Estimates for ideal, clean interfaces

We ran surrogate r2SCAN+rVV10 on F4̄3m ThNiSn(110) with an I4/mmm Ca₄P₂O(001) overlayer and found that its work of separation (WoS) is 1.4 J m⁻².
We ran surrogate r2SCAN+rVV10 on CaF₂(110) with a TiAl(101) overlayer (remark: this method failed a lab check: a work of adhesion's change between two substrates) and found that its interfacial cleavage energy is 0.6 J m⁻².